At the ML-r2SCAN level, a-SiO<sub>2</sub>/(Pr,Ta)O<sub>x</sub>/a-HfO<sub>2</sub> (Pr:Ta = 50:50 in the interlayer) (remark: a learned potential made the glass; this method failed a lab check; the HfO2 is largely crystalline) shows a gate threshold voltage shift of -0.326 V.
According to ML-r2SCAN, LiSi (lithium monosilicide) in P2<sub>1</sub>3 has an average linear thermal expansion coefficient at 300 K of 25.5 ppm/°C.
At the ML-r2SCAN with HSE06 band edges level, a H interstitial in BaLa<sub>2</sub>Sc<sub>2</sub>O<sub>7</sub> in P4<sub>2</sub>/mnm (under the most favorable growth conditions for the defect) (remark: further charges may be stable) shows an energy of defect formation with the Fermi level at the gap centre of 0.90 eV.
According to ML-HSE06, K<sub>3</sub>CeNp<sub>2</sub>S<sub>6</sub> in C2/m has an estimated E<sub>gap</sub> of 1.78 eV.
At the ML-DD-RSH-CAM level, interstitial H in Ba2TiS4 in Pnma (remark: further charges may be stable) shows an acceptor ionization energy (0/−) of 2.57 eV.
At the ML model of the study of adsorption in HSE06 (starting from r2SCAN's structures) level, the IrThSn<sub>2</sub> (2 0 -1) surface in C2/c shows an energy of hydrogen adsorption with the Heyd–Scuseria–Ernzerhof (HSE06) functional of -0.45 eV.
According to ML-HSE06, amorphous Ga–Ge–S (9 at.% Ga, 19 at.% Ge and 72 at.% S) (remark: a learned potential made the glass) has an estimated band gap excluding tail states of 2.80 eV.
According to ML-r2SCAN, the (0 2 1) surface plane of Zn<sub>3</sub>(PO<sub>4</sub>)<sub>2</sub> (trizinc diphosphate) in C2/c has a surface energy of 0.63 J/m^2.